Surrogate-model predictions

We ran estimated r2SCAN+rVV10 on Ir$_2$P(110) deposited on CoSn(10$\bar{1}$0) and found that its W$_{sep}$ is 3.3 J/m^2.
When Fm-3m K2S(110) on P42/mnm GeO2(100) is calculated with estimated r2SCAN+rVV10, the W$_{sep}$ is 0.56 J/m^2.